Output of a DFT surrogate for materials that may not exist (not first-principles results).

Calculations on K2In8Si3Ge6BP5 (P-43m) with ML-r²SCAN+rVV10 yield an elastic shear modulus of 35.4 GPa. Calculations on glassy Ge0.36Sb0.17S0.47 with an ML model of a learned potential yield a mass density of 3.91 g/cc. Calculations on H20I3ClO24 (P2_1/c) with ML-r²SCAN+rVV10 yield a hole mass of 22.2 m0. With ML-r²SCAN+rVV10 with HSE06 band edges, we obtain for Pnma HfSi(110) on a Cmc2_1 Al4CO4(010) substrate (remark: this method failed a lab check) an electron barrier height of 1.56 eV. Calculations on VMn2Co3 (Cmmm) with ML-DFT-r2SCAN yield a compression modulus of 186 GPa. With ML-DFT-r2SCAN, we obtain for a largely disordered Al3Y gate on a-HfO2 (remark: a learned potential made the glass) an unrelaxed Wad of 2.48 J m⁻². Calculations on K3SbSe3S (R3c) with ML-r²SCAN+rVV10 yield a predicted bandgap of 2.01 eV. With ML-HSE06+SOC, we obtain for the ZnSSe (Se fraction 0.8125)/GaAsP (P fraction 0.4375) heterojunction on GaAs0.75P0.25(001) (remark: this method failed a lab check) a valence band offset ΔEv (positive if lower in GaAs0.5625P0.4375) of -0.79 eV.